Read every value below as a machine-learned estimate of what the stated method would give, not as a calculation or measurement. Some random noise has been added.

Applied to the Cuᵢ-La_Si complex in zinc-blende SiGe (ordered alloy), estimated HSE06 gives the pair binding energy (neutral defects, positive = bound) as 2.33 eV.
For Bi on Ge's site next to interstitial Na in zinc-blende SiGe (F-43m, an ordered alloy), the complex binding energy for neutral defects (isolated defects minus complex) at the estimated HSE06 level of theory is 0.2 eV.
Evaluating the trap binding energy (last interstitial only, all species neutral, positive if trapped) for a cluster of three Al substituted next to a vacancy in Si with the Hf_i defect attached with estimated HSE06 gives 1.9 eV.
With estimated HSE06, the binding energy (positive if they attract) (between neutral defects) for Pd at the Ge position neighboring Sn at the Si position (Pd_Ge–Sn_Si) in zincblende SiGe (an ordered alloy) is -0.2 eV.
The value we adopt for the estimated HSE06 binding energy E_b (neutral defects, > 0 is attractive) of the Pd-Al pair (Pd_{i}–Al_{Si}) in Si is 1.62 eV.
